Approximate values: calculated results with some random noise added.

Approximate r2SCAN puts the lowest site segregation energy ΔE_seg for the Ru(Pb) alloy at 400 K at about -1.1 eV.
The entry for the Ag(Nb) alloy at 450 K records the approximate r2SCAN lowest site segregation energy ΔE_seg as about -0.05 eV.
Turning to the Pd(Cl) alloy at 550 K, the approximate r2SCAN lowest site segregation energy ΔE_seg amounts to -1.15 eV.
The approximate r2SCAN lowest site segregation energy ΔE_seg for the W(Zr) alloy at 650 K is -1.18 eV.
This section concerns Zr in Al at 450 K, whose lowest site segregation energy ΔE_seg in approximate r2SCAN is -0.6 eV.
